Estimates, from a fitted model

For each compound: ML-estimated atomic volume [Å³]; ML-estimated enthalpy of formation from the elements [eV/atom]; ML-estimated bulk modulus [GPa]; ML-estimated total thermal conductivity [W/(m K)]; ML-estimated melting point [kelvins]
AsNbC₂O₂F₆: 15.68 -1.96 10.7 1.54 450
ZrMo3: 17.04 -0.10 207 72 2402
lithium thallium telluride (Li₀.₂Tl₁.₈Te): 31.8 -0.35 22.4 0.393 774
LaEuO3: 15.61 -3.62 127 3.48 2454
CuLaB₃O₇: 10.21 -2.71 130 3.84 1578
Ag2MoH2S3Br4: 22.9 -0.44 16.3 0.56 529
Nb₂Tl₅O₄Cl₉ [Immm, No. 71]: 24.3 -1.57 21.6 0.455 739
lithium cadmium chloride (Li₂Cd₃Cl₈): 23.2 -1.57 23.7 1.02 720
Sb0.05Bi1.95S3: 25.1 -0.30 36.5 0.77 1017
Al3Pd [Pnma]: 15.74 -0.51 118 42.3 1241
W₅K₄S₂Cl₄O₂₃: 17.27 -1.94 27.5 1.37 836
Na₂InLi₂Cl₅O [Pnma, No. 62]: 20.4 -1.93 25.2 0.95 770
aluminum gallium boride (Al₂Ga₂B): 15.44 -0.07 85 57 728
HgBiH₆C₅Cl₄: 16.33 -0.21 10.6 1.13 455
Tb₂Cu₂Pb intermetallic: 21.6 -0.47 75 18.2 1314
GdInRh₂ intermetallic: 18.20 -0.73 133 31.8 1759
Ba₄Ge₃S₂: 31.4 -1.37 38.6 1.66 1387
cesium iodide (Cs₅I₈): 50.5 -1.50 9.6 0.62 730
CsH₆C₆O₄F: 11.50 -0.71 13.8 1.28 498
Ba₈Cu₅.₀₆Si₁.₈₆₅Sn₀.₆Ge₃₂.₇₆N₅.₅₉₅: 21.1 -0.30 65 6.1 1053
Tm5Ir4: 20.4 -0.86 131 21.2 1976
potassium chromium chloride (K₃Cr₂Cl₉): 25.4 -1.80 17.5 0.96 908
potassium molybdenum carbide (KMoC₂): 19.65 0.14 47.3 19.5 1392
CsC₆O₃F₂H₄Cl₃: 14.90 -0.76 9.6 1.22 416
Ca0.95Tm0.05Si2: 21.5 -0.40 62 15.3 1373
Mn3C7S2O7: 15.72 -0.94 34.3 3.45 959
potassium iron lutetium oxide (K₂Fe₂Lu₁₂O₂₁): 13.83 -3.42 143 3.35 2165
Mg₇Ge₂H₁₀O₁₆: 8.62 -2.07 79 3.66 1205
tantalum cobalt selenide (TaCoSe₂): 18.54 -0.68 62 3.26 1385
CrHoTeO₆: 12.11 -2.39 162 4.57 2064
Ba₆P₄S₁₁O₅: 23.2 -2.04 38.4 1.27 1356
K₂N₂H₄O₇ [P2₁/c, No. 14]: 12.37 -0.92 18.0 1.28 501